Estimates from a network trained on simulations for possibly hypothetical materials

Ba2RhSbO6 (space group I4/mmm), at 300 K
functional: ML-r2SCAN+U
isotopically pure lattice thermal conductivity: 5.5 W/m-K

CrHfF6 (space group I4/mmm), (110) surface, from the bulk band edges
functional: ML-hybrid DFT (HSE06)
ionization potential: 6.48 eV

Ti2V3O8 (space group P63mc)
functional: ML-r2SCAN+U
compression modulus: 188 GPa

K₃NaSn₄O₆ (space group C2/c)
functional: ML-DFT (r2SCAN)
directionally averaged lattice thermal conductivity κl at 300 K for a monoisotopic composition (Peierls–Boltzmann equation, r2SCAN): 1.41 W/m-K

Gd3CdN (space group Pm-3m)
functional: ML-DFT (r2SCAN)
compression modulus: 78 GPa

TiRuSb (space group F-43m), (100) surface plane
functional: ML-DFT (r2SCAN)
electron work function: 3.84 eV

Li₄MgCdReMoCl₁₆ (space group P1)
functional: ML-r2SCAN+rVV10
electron effective mass m*: 13.0 m_e

Si₀.₈₁₂₅Ge₀.₁₈₇₅/GaAs₀.₈₇₅Sb₀.₁₂₅ interface grown on Si₀.₅Ge₀.₅(110)
functional: ML-HSE06 + SOC
remark: this method failed a lab check
valence band offset of Si₀.₈₁₂₅Ge₀.₁₈₇₅ with respect to GaAs₀.₈₇₅Sb₀.₁₂₅: -0.40 eV

Ba₂SrY₆Bi₃ (space group P4mm)
functional: ML-hybrid DFT (HSE06)
estimated VBM–CBM gap: 0.00 eV

NdCu₂Zn₉ (space group I4₁/amd)
functional: ML-r2SCAN, quasi-harmonic to first order
mean linear thermal expansion coefficient at 300 K from r2SCAN: 18.1 ppm/K

NbSb (space group P2₁3), (100) surface plane
functional: ML-DFT-PBEsol
surface energy σ: 1.46 J m-2

K₂TiO₃ (space group Cmcm), potassium-site strontium (Sr_K)
functional: ML-r2SCAN with HSE06 band edges
remark: further charges may be stable
trap level Et − Ev (0/+): 4.49 eV

Pb(111) on Ta-ended Ta2B(001) (CuAl2 structure)
functional: ML-r2SCAN+rVV10
remark: this method failed a lab check
work of interfacial separation per unit area: 2.56 J m-2

Fe (110)/ML HfS₂ junction
functional: ML-r2SCAN+rVV10 with HSE06 band edges
remark: this method failed a lab check
electron barrier height: 0.35 eV

β-Al₀.₇₅In₀.₂₅GaO₃/β-Al₁.₅Ga₀.₅O₃ interface grown on β-Ga₂O₃(001)
functional: an ML model of a dielectric-dependent hybrid + SOC
remark: this method failed a lab check
conduction band offset of β-Al₁.₅Ga₀.₅O₃ with respect to β-Al₀.₇₅In₀.₂₅GaO₃: 0.82 eV

PbHf₀.₇₅Ti₀.₂₅O₃/PbZr₀.₅Ti₀.₅O₃ interface grown on Ba₀.₅Ca₀.₅SnO₃(001)
functional: an ML model of a dielectric-dependent hybrid + SOC
remark: this method failed a lab check
valence band offset of PbHf₀.₇₅Ti₀.₂₅O₃ with respect to PbZr₀.₅Ti₀.₅O₃: -0.05 eV